Formula	Symmetry	Case	Functional	Formation energy E_f [eV]
YCo2Al3Si2O12	I41/acd	neutral O vacancy, O-rich	ML-r2SCAN+U	6.42
Hg₂F	P-3m1	neutral vacancy on the Hg sublattice, Hg-rich growth conditions	ML-r2SCAN	0.51
SrIr₄Sb₁₂	Im-3	neutral vacancy on the Sr sublattice, Sr-rich growth conditions	ML-r2SCAN	3.20
K₂Y₃BO₄N₂	R-3m	neutral vacancy on the B sublattice, B-rich growth conditions	ML-r2SCAN	7.99
BaMgF₄	Cmc2₁	neutral vacancy on the Ba sublattice, Ba-rich growth conditions	ML-r2SCAN	14.78
HgBeSiO4	I-4	neutral O vacancy, O-rich	ML-r2SCAN	3.88
Al2GeO5	P-1	neutral O vacancy, O-rich	ML-r2SCAN	4.41
Cu2BeSiS4	Cc	neutral S vacancy, S-rich	ML-r2SCAN+rVV10	3.03
Sb₂O₅	C2/c	neutral vacancy on the Sb sublattice, Sb-rich growth conditions	ML-r2SCAN	10.17
Y(ReO₃)F	P2₁/m	neutral vacancy on the Re sublattice, Re-rich growth conditions	ML-r2SCAN	2.76
Sr₄MgSiTe₂O	P6₃/mmc	neutral vacancy on the O sublattice, O-rich growth conditions	ML-r2SCAN+rVV10	6.45
Sc4TiN5	I4/m	neutral N vacancy, N-rich	ML-r2SCAN	3.93